Estimated by a model fitted to DFT

* P63/mmc AlTi4N3(0001) on Fm-3m Ba2MgWO6(111): estimated r²SCAN+rVV10 (remark: this method failed a lab check: work of separation) W$_{sep}$ 1.9 J/m2
* Fd-3m LiGa(110) on Fddd RuGa2(010): estimated r²SCAN+rVV10 (remark: this method failed a lab check: work of separation) W$_{sep}$ 2.1 J/m2
* Pd$_2$Ge(10-10) (P-62m)/MgCu$_2$(100) (Fd-3m) stack: estimated r²SCAN+rVV10 W$_{sep}$ 2.9 J/m2
* ZrO$_2$(001) (P4$_2$/nmc)/La$_2$SiO$_5$(100) (P2$_1$/c) stack: estimated r²SCAN+rVV10 W$_{sep}$ 1.7 J/m2
* Pt(100) (Fm-3m)/AuZn(111) (Pm-3m) stack: estimated r²SCAN+rVV10 W$_{sep}$ 3.7 J/m2
* YI$_3$(0001) (R-3)/Na$_3$As(0001) (P6$_3$/mmc) stack: estimated r²SCAN+rVV10 W$_{sep}$ 0.2 J/m2
* C(111) (Fd-3m)/TlInTe$_2$(100) (I4/mcm) stack: estimated r²SCAN+rVV10 W$_{sep}$ 0.7 J/m2
* Fm-3m Pd(100) on Fm-3m Rh(110): estimated r²SCAN+rVV10 W$_{sep}$ 3.8 J/m2
* HfSi(210) (Pnma)/TiW(100) (Fd-3m) [bcc (100)] stack: estimated r²SCAN+rVV10 W$_{sep}$ 3.3 J/m2
* Te$_2$SO$_7$(010) (Pmn2$_1$)/CdZnTe$_2$(001) (P-4m2) [zincblende (100)] stack: estimated r²SCAN+rVV10 W$_{sep}$ 0.2 J/m2
* SrMg$_2$Bi$_2$(0001) (P-3m1)/SrF$_2$(111) (Fm-3m) stack: estimated r²SCAN+rVV10 W$_{sep}$ 0.6 J/m2
* Cmmm BiTi8O7(010) on C2221 Y3TaO7(100): estimated r²SCAN+rVV10 (remark: this method failed a lab check: work of separation) W$_{sep}$ 1.1 J/m2